{"formula": "Hf(TaO4)F", "sg": "No. 62", "xc": "ML-DFT-r2SCAN", "shear modulus [GPa]": 71}
{"formula": "calcium zinc germanide Ca5Zn2Ge4", "sg": "No. 64", "xc": "ML-DFT-PBEsol", "shear modulus [GPa]": 34.1}
{"formula": "Ti5Si2P2", "sg": "No. 64", "xc": "ML-DFT-PBEsol", "shear modulus [GPa]": 81}
{"formula": "Zn2SiO4 (zinc silicate)", "sg": "No. 62", "xc": "ML-DFT-r2SCAN", "shear modulus [GPa]": 36.8}
{"formula": "thallium silver aluminum fluoride Tl2AgAlF6", "sg": "No. 225", "xc": "ML-DFT-r2SCAN", "shear modulus [GPa]": 15.3}
{"formula": "ScHfPd2Al4", "sg": "Amm2", "xc": "ML-DFT-r2SCAN", "shear modulus [GPa]": 72}
{"formula": "Sc7SnAs5", "sg": "Cmcm", "xc": "ML-DFT-r2SCAN", "shear modulus [GPa]": 50}
{"formula": "Li2TaGe3As2O16", "sg": "No. 1", "xc": "ML-DFT-r2SCAN", "shear modulus [GPa]": 53}
{"formula": "La8AlAu7N8", "sg": "I4/mmm", "xc": "ML-r2SCAN+rVV10", "shear modulus [GPa]": 42.1}
{"formula": "Na6Ca2SeN4O3", "sg": "No. 6", "xc": "ML-DFT-r2SCAN", "shear modulus [GPa]": 26.4}
{"formula": "Nd2NiSb4", "sg": "P-4m2", "xc": "ML-r2SCAN+rVV10", "shear modulus [GPa]": 37.7}
{"formula": "intermetallic ScIr2Mo", "sg": "No. 123", "xc": "ML-DFT-PBEsol", "shear modulus [GPa]": 119}
{"formula": "scandium rhodium tin arsenide Sc2Rh4SnAs3", "sg": "No. 115", "xc": "ML-DFT-r2SCAN", "shear modulus [GPa]": 33.7}
{"formula": "Ca2In3GaPd7Pt", "sg": "Cm", "xc": "ML-DFT-r2SCAN", "shear modulus [GPa]": 31.2}
{"formula": "cadmium cobalt manganese oxide Cd3Co3Mn2O12", "sg": "No. 230", "xc": "ML-r2SCAN+U", "shear modulus [GPa]": 57}
{"formula": "CaSi3Ni10As2Pd", "sg": "C2/c", "xc": "ML-DFT-r2SCAN", "shear modulus [GPa]": 61}